Output of a DFT surrogate.

At the ML-r²SCAN+rVV10 level, cubic Mo (100) deposited on cubic B (100) (remark: this method failed a lab check) shows a work of separation of 5.2 J/m2.
At the ML-r²SCAN+rVV10 level, cubic ScPt3 (100) deposited on cubic Si (100) (remark: this method failed a lab check) shows a work of separation of 4.5 J/m2.
At the ML-r²SCAN+rVV10 level, tetragonal AgInS2 (110) deposited on KO (011) (Immm) (remark: this method failed a lab check) shows a work of separation of 0.4 J/m2.
At the ML-r²SCAN+rVV10 level, cubic Rb3AuO (110) deposited on rhombohedral RbPrSe2 (10-14) (remark: this method failed a lab check) shows a work of separation of 0.5 J/m2.
At the ML-r²SCAN+rVV10 level, orthorhombic AlInN2 (010) [wurtzite (10-10)] deposited on rhombohedral RbTbS2 (10-14) (remark: this method failed a lab check) shows a work of separation of 1.0 J/m2.
At the ML-r²SCAN+rVV10 level, tetragonal Ga2Te5 (101) deposited on rhombohedral Al2O3 (11-23) (remark: this method failed a lab check) shows a work of separation of 0.9 J/m2.
At the ML-r²SCAN+rVV10 level, cubic Li (110) deposited on tetragonal Tb2O2Te (101) (remark: this method failed a lab check) shows a work of separation of 1.1 J/m2.
According to ML-r²SCAN+rVV10, cubic ZnSe (110) deposited on cubic KMgH3 (110) (remark: this method failed a lab check) has a work of separation of 1.0 J/m2.
According to ML-r²SCAN+rVV10, Fm-3m CsH(100) on P63/mmc Hf(10-11) (remark: this method failed a lab check) has a work of separation of 1.2 J/m2.
According to ML-r²SCAN+rVV10, Fm-3m NaBr(110) on Pm-3m YPd3(111) (remark: this method failed a lab check) has a work of separation of 0.9 J/m2.
At the ML-r²SCAN+rVV10 level, orthorhombic SrY2O4 (100) deposited on trigonal BaMg2Bi2 (10-11) (remark: this method failed a lab check) shows a work of separation of 0.9 J/m2.
According to ML-r²SCAN+rVV10, SiO2 (100) (P4_12_12) deposited on cubic BaZrO3 (110) (remark: this method failed a lab check) has a work of separation of 3.1 J/m2.
At the ML-r²SCAN+rVV10 level, tetragonal IrO2 (100) deposited on cubic CdS (110) (remark: this method failed a lab check) shows a work of separation of 1.3 J/m2.
According to ML-r²SCAN+rVV10, P63/mmc Nb4AlC3(0001) on P3121 Se(10-10) (remark: this method failed a lab check) has a work of separation of 3.9 J/m2.
According to ML-r²SCAN+rVV10, hexagonal Zn (0001) deposited on triclinic Ca2V2O7 (101) (remark: this method failed a lab check) has a work of separation of 0.5 J/m2.
At the ML-r²SCAN+rVV10 level, cubic GeTe (100) deposited on tetragonal TaRu (111) (remark: this method failed a lab check) shows a work of separation of 3.1 J/m2.